ML-r²SCAN+rVV10 predicts that bilayer MgC4H2O4(H2O)2 (remark: this method failed a lab check) has a work of separation of 0.573 J/m².
ML-r²SCAN+rVV10 gives two-layer Mg2Al2Te5 (remark: this method failed a lab check) a work of separation of 0.227 J/m².
ML-r²SCAN+rVV10 predicts that bilayer Zn2Fe2S5 (remark: this method failed a lab check) has a work of separation of 0.365 J/m².
ML-r²SCAN+rVV10 predicts that two-layer NiS2 (remark: this method failed a lab check) has a work of separation of 0.448 J/m².
ML-r²SCAN+rVV10 gives two-layer CrTe2Br (remark: this method failed a lab check) a work of separation of 0.298 J/m².
ML-r²SCAN+rVV10 predicts that two-layer InTeBr (remark: this method failed a lab check) has a work of separation of 0.203 J/m².
ML-r²SCAN+rVV10 gives two-layer Nb2S3 (remark: this method failed a lab check) a work of separation of 0.379 J/m².
ML-r²SCAN+rVV10 gives two-layer MoI2 (remark: this method failed a lab check) a work of separation of 0.221 J/m².
ML-r²SCAN+rVV10 predicts that two-layer MgThBr6 (remark: this method failed a lab check) has a work of separation of 0.279 J/m².
ML-r²SCAN+rVV10 predicts that two-layer MnS (remark: this method failed a lab check) has a work of separation of 0.381 J/m².
ML-r²SCAN+rVV10 gives bilayer FeAsS3 (remark: this method failed a lab check) a work of separation of 0.290 J/m².
ML-r²SCAN+rVV10 predicts that two-layer BiSe2 (remark: this method failed a lab check) has a work of separation of 0.338 J/m².
ML-r²SCAN+rVV10 predicts that two-layer BiCl3 (remark: this method failed a lab check) has a work of separation of 0.192 J/m².
ML-r²SCAN+rVV10 gives two-layer AgVTe3 (remark: this method failed a lab check) a work of separation of 0.367 J/m².
ML-r²SCAN+rVV10 predicts that bilayer VAgP2O6 (remark: this method failed a lab check) has a work of separation of 0.357 J/m².
ML-r²SCAN+rVV10 gives two-layer LuPS4 (remark: this method failed a lab check) a work of separation of 0.228 J/m².